Formula & Space group & System & Method & Remark & Result \\
\hline
La$_6$MnAu$_2$ & P$\bar{6}$2m, No. 189 & - & ML-DFT-r2SCAN & - & ħω_p 2.07 eV \\
Cu$_8$Hg$_2$Bi$_2$O$_{13}$ & P2/c, No. 13 & - & ML-r2SCAN+rVV10 & - & effective mass (holes) 3.06 m0 \\
AuZnSn2 & R3m & neutral Sn vacancy, Sn-rich & ML-DFT-r2SCAN & - & formation energy E$_f$ 0.58 eV \\
orthorhombic perovskite sodium magnesium fluoride (010)/orthorhombic silver(III) oxide (010) & - & - & ML-r2SCAN+rVV10 & this method failed a lab check & work of separation per unit area 1.03 J/m2 \\
rhenium monosilicide on an aluminum nitride (0001) substrate & - & - & ML-r2SCAN with HSE06 band edges & this method failed a lab check & n-type Schottky barrier 2.29 eV \\
Pd4GaGe & Pnma & (102) surface & ML-DFT-r2SCAN & - & E$_{vac}$ − E$_F$ 4.65 eV \\
Ta2Co on GaN(000-1) & - & - & ML-DFT-r2SCAN & - & interfacial energy 0.99 J/m2 \\
BeGeB$_2$N$_4$ & Pc, No. 7 & - & ML-DFT-r2SCAN & - & shear modulus μ 219 GPa \\
rhombohedral KHoS$_2$ (0001)/chalcopyrite-type CuPN$_2$ (110) heterojunction & - & - & ML-r2SCAN+rVV10 with HSE06 band edges & 4f levels left out & hole barrier from the film into the substrate 1.25 eV \\
R-3 CaPdF6(01-12) on I4/mmm Ca4As2O(001) & - & - & ML-r2SCAN+rVV10 with HSE06 band edges & - & hole barrier from the film into the substrate -3.44 eV \\
TiTl$_2$Sn$_3$Rh$_2$F$_{24}$ & Fm$\bar{3}$m, No. 225 & (100)-oriented surface & ML-DFT-r2SCAN & - & ionization potential 7.60 eV \\
Y$_{13}$Te$_9$PtSe$_6$ & Fm$\bar{3}$m, No. 225 & - & ML-DFT-r2SCAN & - & estimated energy band gap 0.00 eV \\